# ML estimates for known or invented materials (not simulated directly)

When the Pt–Sc exchange defect in Sc4Pt2Cu (R-3m, No. 166) (charge: 0) is calculated with ML-r²SCAN, the antisite pair formation energy (nearby sites) is 2.76 eV. When the Al–Th exchange defect in CaLa3Al6Th2O18 (C2, No. 5) (charge: 0) is calculated with ML-r2SCAN+U, the antisite pair formation energy (nearby sites) is 4.42 eV. We ran ML-r²SCAN on Ni and W on each other's sites in WNi4 (I4/m) (charge: 0) and found that its antisite pair formation energy (nearby sites) is 1.53 eV. When the Ba–Sr exchange defect in BaSrHf2O6 (P4/mmm, No. 123) (charge: 0) is calculated with ML-r²SCAN, the antisite pair formation energy (nearby sites) is 0.10 eV. We ran ML-r2SCAN+rVV10 on the Cr–Pd exchange defect in PdCr2La4 (Fd-3m, No. 227) (charge: 0) and found that its antisite pair formation energy (nearby sites) is 0.45 eV. When the Ta–La exchange defect in LaSmTa2O8 (P2, No. 3) (charge: 0) is calculated with ML-r²SCAN, the antisite pair formation energy (nearby sites) is 2.99 eV. We ran ML-r²SCAN on Ni and Ga on each other's sites in LaNi4Ga (P-6m2) (charge: 0) and found that its antisite pair formation energy (nearby sites) is 0.70 eV. We ran ML-r²SCAN on the Li–Ca exchange defect in Li2Ca (Cmcm, No. 63) (charge: 0) and found that its antisite pair formation energy (nearby sites) is 0.33 eV. We ran ML-r2SCAN+U on the Dy–Co exchange defect in BaDy2CoO5 (Immm, No. 71) (charge: 0) and found that its antisite pair formation energy (nearby sites) is 2.02 eV. We ran ML-r²SCAN on the Ru–Y exchange defect in C14 YRu2 (charge: 0) and found that its antisite pair formation energy (nearby sites) is 3.18 eV. When the vanadium–gallium anti-site defect pair in MAX-phase V2GaC (charge: 0) is calculated with ML-r²SCAN, the antisite pair formation energy (nearby sites) is 3.16 eV. We ran ML-r²SCAN on the C–Nd exchange defect in NdGeC6 (P6/mmm, No. 191) (charge: 0) and found that its antisite pair formation energy (nearby sites) is 8.28 eV. We ran ML-r²SCAN on the Ca–Ru exchange defect in Y4Ru3Ca (P4/mmm, No. 123) (charge: 0) and found that its antisite pair formation energy (nearby sites) is 2.07 eV. When the Cu–Mn exchange defect in La2CuMnO5 (Cmc2_1, No. 36) (charge: 0) is calculated with ML-r²SCAN, the antisite pair formation energy (nearby sites) is 0.27 eV. We ran ML-r²SCAN on the Ga–Pt exchange defect in Pt3Ga7 (Im-3m, No. 229) (charge: 0) and found that its antisite pair formation energy (nearby sites) is 1.95 eV. We ran ML-r²SCAN on the La–Si exchange defect in LaSi2 (P4_332, No. 212) (charge: 0) and found that its antisite pair formation energy (nearby sites) is 4.32 eV.